# Estimates from a network trained on simulations for possibly hypothetical materials (not first-principles results)

ML-r²SCAN run on SrScPt2Zn2 (P-3m1, No. 164) finished: E_form = -0.88 eV atom⁻¹
ML-HSE run on Ba2SrC6O6N6 (R-3, No. 148) finished: high-frequency dielectric constant = 3.08
ML-HSE06 with spin–orbit coupling run on In0.3125Al0.6875As0.1875P0.8125/Al0.625Ga0.375As0.75Sb0.25, pseudomorphic on GaAs0.1875Sb0.8125(001) (remark: this method failed a lab check) finished: barrier height for electrons going from In0.3125Al0.6875As0.1875P0.8125 to Al0.625Ga0.375As0.75Sb0.25 = 0.25 eV
ML-r²SCAN run on Sr2La5Mg12Pd5 (Iba2) finished: estimated band gap = 0.00 eV
an ML model of the study of a defect (r2SCAN, against HSE06's band edges) run on BaMgO2 (P3_121, No. 152), interstitial H atom (H_i) (remark: further charges may be stable) finished: defect formation energy for a midgap Fermi level, minimized over the allowed atomic chemical potentials = 0.81 eV
ML-r2SCAN+rVV10 with HSE06 band edges run on CuZn(110) on LaOCl(001) (matlockite structure) finished: Schottky barrier to the conduction band = 2.13 eV
ML-r2SCAN+rVV10 run on melt-quenched amorphous Si/Sr-doped ZrO2 (17 cation % Si and 4 cation % Sr) (remark: a learned potential made the glass) finished: mass per unit volume = 4.92 g cm⁻³
ML-r2SCAN+rVV10 run on Zn2W3 (11-20) surface (P6_3/mmc, No. 194) finished: surface energy per unit area = 2.74 J/m^2
ML-r2SCAN+rVV10 run on melt-quenched amorphous C:H (32 at.% H, 3.156 g/cm3) (remark: a learned potential made the glass) finished: formation energy per atom = 0.38 eV atom⁻¹
ML-r2SCAN+rVV10 run on CrSCl (101) surface (I4_1/a, No. 88) finished: ionization potential = 6.43 eV
ML-r²SCAN run on Sr3Hf6ZrN13 (P-62m, No. 189) finished: room-temperature resistivity = 88 uOhm cm
ML-r2SCAN+rVV10 run on bilayer of LaBr2 (remark: this method failed a lab check) finished: W_sep = 0.201 J/m^2
ML-r²SCAN run on melt-quenched amorphous iron-silicon-phosphorus (49 at.% Fe, 10 at.% Si and 41 at.% P) (remark: a learned potential made the glass) finished: formation energy per atom = -0.14 eV atom⁻¹
ML-r²SCAN run on film of Pt3Sn on Si(111), with Ga segregated at the interface finished: specific interface energy γi = -0.93 J/m^2
ML-r2SCAN+rVV10 run on Mg5Pt5Sb (P3m1), (11-20) surface finished: E_vac − EF = 4.22 eV
ML-r²SCAN run on amorphous Al2O3–Ni3Si interface (remark: a learned potential made the glass; this method failed a lab check) finished: metal gate effective work function = 4.35 eV
ML-r2SCAN and r2SCAN+rVV10 run on SrMg2P2 (R-3c, No. 167) finished: high-frequency dielectric constant = 6.85
ML-r2SCAN+rVV10 with HSE06 band edges run on Nb(110) on top of LaPO4(010) (monazite structure) finished: Schottky barrier to the conduction band = 2.78 eV
ML-r2SCAN+U and PBEsol+U run on InBiMo2F8 (Cc, No. 9) finished: high-frequency dielectric constant = 3.63
ML-r²SCAN run on SrNi3As2 (51-2) surface (C2/m, No. 12) finished: r²SCAN adsorption energy of H2O = -0.77 eV
ML-r2SCAN+rVV10 with HSE06 band edges run on La2O3(01-11) [P-3m1] covered by Ni3Sn4(001) [C2/m], fit 3 (remark: this method failed a lab check) finished: Schottky barrier to the conduction band = 2.15 eV
ML-r2SCAN+rVV10 with HSE06 band edges run on Ti3C2Cl2–1L-BiOCl interface (remark: this method failed a lab check) finished: Schottky barrier to the conduction band = -0.02 eV
ML-r2SCAN+rVV10 run on amorphous Cu47Te22Ta21Nb10 oxide (remark: a learned potential made the glass) finished: formation energy per atom = -1.95 eV atom⁻¹
ML-HSE run on ZnWO4 (P2/c), Ni on Zn's site (remark: further charges may be stable) finished: (1-/0) CTL above the VBM = 4.19 eV
an ML model of a dielectric-dependent hybrid with spin–orbit coupling run on β-In0.5Al0.5GaO3/β-Al0.25In0.5Ga1.25O3, pseudomorphic on β-In0.25Ga1.75O3(−201) (remark: this method failed a lab check) finished: barrier height for electrons going from β-Al0.5In0.5GaO3 to β-Al0.25In0.5Ga1.25O3 = -0.13 eV
ML-r2SCAN+rVV10 run on C16H16CdO10S (Cm, No. 8) finished: estimated band gap = 3.43 eV
ML-r²SCAN run on Fe solute in W at 400 K finished: ΔG_seg at grain boundaries = -0.96 eV
ML-r2SCAN with HSE06's shift run on melt-quenched amorphous Zr20.5B20.5O33N25.9 (remark: a learned potential made the glass; this method failed a lab check) finished: estimated optical band gap Eg from the Tauc plot = 3.54 eV
ML-r2SCAN with HSE06 band edges run on film of ReSi on diamond(001) (remark: this method failed a lab check) finished: Schottky barrier to the conduction band = 4.61 eV
ML-r²SCAN run on Ba4MgSn (P4/mmm, No. 123) finished: E_form = -0.32 eV atom⁻¹
ML-HSE06 with spin–orbit coupling run on InP0.5As0.5/Zn0.5625Cd0.3125Mg0.125Se, pseudomorphic on InP(001) (remark: this method failed a lab check) finished: barrier height for electrons going from InAs0.5P0.5 to Zn0.5625Cd0.3125Mg0.125Se = 0.37 eV
ML-r2SCAN+rVV10 run on melt-quenched amorphous Ga/Zn-doped SnO2 (19 cation % Ga and 5 cation % Zn) (remark: a learned potential made the glass) finished: modulus of elasticity in tension = 129 GPa